Estimates, from a fitted model

compound | ML-estimated Debye temperature θ_D [K]
tetragonal PrAl0.08Fe0.92Ge3 (space group I4mm): 299
Ag6F17O6Sb3W: 193
Ni0.1Au0.9: 172
Sc3RuPb: 248
Nb0.27Zr0.73: 186
PrInS: 233
Nb5Mo3: 335
CaAs2Ru2: 309